Estimates for ideal, clean interfaces

We ran surrogate r2SCAN+rVV10 on TiSi(210) on top of Er$_{2}$O$_{2}$Se(0001) (remark: this method failed a lab check: work of separation) and found that its interface separation energy is 1.19 J m-2. We ran surrogate r2SCAN+rVV10 on Li(111) on top of AlF$_{3}$(10$\bar{1}$1) (remark: this method failed a lab check: work of separation) and found that its interface separation energy is 1.62 J m-2. When Immm RbO(001) on Fm-3m SrS(100) is calculated with surrogate r2SCAN+rVV10, the interface separation energy is 0.19 J m-2. When Ibam V6Si5(011) on P6/mmm MgB2(10-10) is calculated with surrogate r2SCAN+rVV10, the interface separation energy is 4.54 J m-2. When ZrB$_{2}$(0001) on top of hexagonal BN(0001) is calculated with surrogate r2SCAN+rVV10 (remark: this method failed a lab check: work of separation), the interface separation energy is 0.69 J m-2. We ran surrogate r2SCAN+rVV10 on Pm-3m BaMoO3(110) on P42/mnm SnO2(100) (remark: this method failed a lab check: work of separation) and found that its interface separation energy is 2.05 J m-2. When ScPd$_{3}$(100) on top of Ba$_{3}$SnO(111) is calculated with surrogate r2SCAN+rVV10, the interface separation energy is 2.38 J m-2. When Pm-3m TiIr3(111) on P-3m1 La2O2S(0001) is calculated with surrogate r2SCAN+rVV10 (remark: this method failed a lab check: work of separation), the interface separation energy is 1.5 J m-2. We ran surrogate r2SCAN+rVV10 on Pd(001) on ScN(001) (rock salt structure) (remark: this method failed its lab check) and found that its work of interfacial separation per unit area is 2.07 J m-2. When Ir(110) on top of Zr(10$\bar{1}$0) is calculated with surrogate r2SCAN+rVV10, the interface separation energy is 6.42 J m-2. We ran surrogate r2SCAN+rVV10 on Pm-3m SrHg(100) on F-43m AlAs(100) (remark: this method failed a lab check: work of separation) and found that its interface separation energy is 1.91 J m-2. When LaPd$_{3}$(110) on top of IrO$_{2}$(110) is calculated with surrogate r2SCAN+rVV10, the interface separation energy is 2.88 J m-2. When Cs(111) on top of Mg(0001) is calculated with surrogate r2SCAN+rVV10, the interface separation energy is 0.44 J m-2. We ran surrogate r2SCAN+rVV10 on NbAs(001) on top of c-BN(100) (remark: this method failed a lab check: work of separation) and found that its interface separation energy is 4 J m-2. We ran surrogate r2SCAN+rVV10 on hexagonal MoTe$_{2}$(0001) on top of Li$_{2}$Te(111) and found that its interface separation energy is 0.28 J m-2. When c-BN(110) on top of PbS(111) is calculated with surrogate r2SCAN+rVV10, the interface separation energy is 0.43 J m-2.